Estimates for ideal, clean interfaces

With surrogate r²SCAN+rVV10, we obtain for a film of Ge(100) on ZnAl2Se4(100) a work of separation of 0.9 J/m^2.
Calculations on a film of TiC(100) on Rb2SnCl6(100) with surrogate r²SCAN+rVV10 (remark: this method failed a lab check: work of separation) yield a work of separation of 0.2 J/m^2.
Calculations on Cr(110) on WB(110) (α-MoB structure) with surrogate r²SCAN+rVV10 (remark: this method has passed no lab check, and failed one on pairs that react) yield a work of separation of 3.9 J/m^2.
With surrogate r²SCAN+rVV10, we obtain for a film of Ta(100) on ScAlN2(110) [wurtzite (10-10)] (remark: this method failed a lab check: work of separation) a work of separation of 2.6 J/m^2.
Calculations on a film of Si(100) on BaMoO4(001) with surrogate r²SCAN+rVV10 yield a work of separation of 1.1 J/m^2.
With surrogate r²SCAN+rVV10, we obtain for a film of ZrNi3(0001) on Ag2BaS2(0001) (remark: this method failed a lab check: work of separation) a work of separation of 1.9 J/m^2.
Calculations on the Ni(001)/YAlO3(010) interface with surrogate r²SCAN+rVV10 (remark: this method failed a lab check: a work of adhesion's change between two substrates) yield a work of separation of 2.3 J/m^2.
Calculations on Fm-3m LiCl(100) on Pnnm OsP2(101) with surrogate r²SCAN+rVV10 yield a work of separation of 0.3 J/m^2.
Calculations on a film of Cu3Sn(021) on NiS(11-20) with surrogate r²SCAN+rVV10 yield a work of separation of 1.5 J/m^2.
Calculations on a film of LaMg(110) on TaSe3(001) with surrogate r²SCAN+rVV10 yield a work of separation of 2 J/m^2.
With surrogate r²SCAN+rVV10, we obtain for Pm-3m VTc(110) on Pnma GdAlO3(100) (remark: this method failed a lab check: work of separation) a work of separation of 2.3 J/m^2.
With surrogate r²SCAN+rVV10, we obtain for a film of Ag2SO4(001) on Ba3As2O8(0001) a work of separation of 0.6 J/m^2.